Machine-learning estimates, not calculations

Compound; Space group; Case; Theory; Remark; Result
4H-SiC; -; Bi on the Si sublattice paired with Sc at a site normally held by Si at nearest-neighbour distance; surrogate HSE06; shallow levels aren't counted; (+1/0) level measured from the valence band maximum 0.14 eV
zinc-blende InP; -; vacant P site immediately neighbouring substitutional Hf on the In site; estimated HSE06; shallow levels aren't counted; +2/0 ionization level above the VBM 0.73 eV
baddeleyite (ZrO2); -; extra, interstitial O atom beside F in place of one O atom; surrogate HSE06; shallow levels aren't counted; thermodynamic charge transition level (+1/-1) from the valence band 1.95 eV
monoclinic HfO2; P21/c; complex of a single Ti atom replacing Hf and one Cu atom in an interstitial position at nearest-neighbour separation; surrogate HSE06; shallow levels aren't counted; position of the -1/-2 level above the VBM 5.28 eV